Machine-learning estimates, not calculations

At the ML-estimated r2SCAN+rVV10 level, B32 LiGa(100) on top of cubic GaSb(100) (remark: this method failed a lab check: work of separation) shows a work of separation of 1.74 J m⁻².
According to ML-estimated r2SCAN+rVV10, cubic RhSi(100) on top of hexagonal NbAu<sub>2</sub>(10-10) has a work of separation of 4.05 J m⁻².
According to ML-estimated r2SCAN+rVV10, tetragonal Ti<sub>2</sub>N(110) on top of trigonal ThCu<sub>2</sub>P<sub>2</sub>(0001) (remark: this method failed a lab check: work of separation) has a work of separation of 3.2 J m⁻².
According to ML-estimated r2SCAN+rVV10, orthorhombic IrSi(011) on top of cubic LiBr(100) (remark: this method failed a lab check: work of separation) has a work of separation of 0.37 J m⁻².